ML-r2SCANh predicts that HgCd2ZnSb4 [P21] has a formation enthalpy of -0.1 eV per atom.

ML-r2SCAN+rVV10 predicts that cubic C (100)/MgCl₂ (0001) (remark: this method failed a lab check) has a work per unit area to separate the interface into two free surfaces of 0.2 J/m².

ML-r2SCAN+rVV10 gives amorphous zirconium titanium yttrium oxide (Ti/(Zr+Ti+Y) = 0.25, Y/(Zr+Ti+Y) = 0.09) (remark: a learned potential made the glass) a Young's modulus (Y) of 135 GPa.

ML-r2SCAN predicts that amorphous titanium tantalum niobium oxide (Ta/(Ti+Ta+Nb) = 0.38, Nb/(Ti+Ta+Nb) = 0.15) (remark: a learned potential made the glass) has a DC dielectric constant of 24.

ML-HSE06 gives IrTeO₆ [R3̄] an estimated VBM–CBM gap of 0.8 eV.

ML-r2SCAN gives Ru₁₁IrO₄₈ [C2] a direction-averaged coefficient of linear thermal expansion (CLTE) at room temperature of 21 ×10⁻⁶ K⁻¹.

ML-r2SCAN gives SrCo₆Pt₆ [Immm] a formation enthalpy of -0.2 eV per atom.

ML-r2SCAN+rVV10 gives a-AlZrGeON (18.6 at.% Al, 13.6 at.% Zr, 9.1 at.% Ge, 29.3 at.% O and 29.3 at.% N) (remark: a learned potential made the glass) a Young's modulus (Y) of 153 GPa.